# Approximate values from a learned model for known or invented materials

Task: estimate the ML-r2SCAN+rVV10 with HSE06 band edges result for single-layer SnS2 contacted by Mo(111) (remark: this method failed a lab check).
Answer: Schottky barrier height for electrons 0.8 eV

Q: What does ML-r2SCAN+rVV10 with HSE06 band edges give for single-layer HfSe2 contacted by Ta2Se (remark: this method failed a lab check)?
A: The Schottky barrier height for electrons is 0.2 eV.

Q: What does ML-r2SCAN+rVV10 with HSE06 band edges give for single-layer SnSe contacted by Y(0001) (remark: this method failed a lab check)?
A: The Schottky barrier height for electrons is 0.7 eV.

Task: estimate the ML-r2SCAN+rVV10 with HSE06 band edges result for single-layer WSi2N4 contacted by TaC(100) (remark: this method failed a lab check).
Answer: Schottky barrier height for electrons 0.4 eV